A machine-learned model estimated all of the following values to approximate the stated functional; they are not calculations or measurements. Some random noise has been added.

This section concerns substitutional Se on the Ge site sitting between the CaSi film and the Ge(001) surface (remark: an idealized interface), whose segregation energy (negative when the best interface site is more stable than a site inside the semiconductor) in surrogate r2SCAN is -4.0 eV.
Density functional theory with surrogate r2SCAN puts the segregation energy (final minus initial energy as the dopant leaves the semiconductor interior for the best interface site) for Ni at an interstitial site at the junction of Nb3Rh and Si(001) (remark: an idealized interface) at -1.3 eV.
Within surrogate r2SCAN, the segregation energy (negative when the best interface site is more stable than a site inside the semiconductor) for the Se_Si substitutional defect at the interface between ZrAs (relaxed from COD 9008970) and Si(111) (remark: an idealized interface) comes to -1.34 eV.
Turning to one Cu atom in an interstitial position at the Ge(111) face beneath a layer of ZrSi2 (remark: an idealized interface), the surrogate r2SCAN solute segregation energy (energy with the dopant at its preferred interface site less that with it in the semiconductor) amounts to -1.1 eV.
The segregation energy per atom (most stable interface position minus a position inside the semiconductor) for an interface between La (fcc) and Si(001) containing interstitial B (remark: an idealized interface), according to surrogate r2SCAN, is about -3.92 eV.
Density functional theory with surrogate r2SCAN puts the segregation energy (negative when the best interface site is more stable than a site inside the semiconductor) for one Nb atom in an interstitial position at the buried interface of amorphous Ta0.8Zr0.2O2.4-covered SiGe3(001) (remark: an idealized interface; a learned potential made the glass) at -4.73 eV.
For the interface segregation energy for interstitial Ni where NbCr2 meets Si(001) (remark: an idealized interface), the surrogate r2SCAN value is -2.20 eV.
For a single B interstitial at the interface of Si(110) with an overlayer of Ni2Ge (remark: an idealized interface), surrogate r2SCAN gives the segregation energy (dopant energy at the best interface site minus that inside the semiconductor) as -3.5 eV.
In the case of Be substituting for Si at the interface between Zr2Ag and Si(001) (remark: an idealized interface), the dopant segregation energy (best interface site relative to the semiconductor interior, negative if the interface is preferred) from surrogate r2SCAN is about -1.97 eV.
As for interstitial Au at the amorphous Al0.7Ca0.3O1.35/SiGe3(001) interface (remark: an idealized interface; a learned potential made the glass), the best-site segregation energy (interface minus semiconductor interior) with surrogate r2SCAN comes out at -1.7 eV.
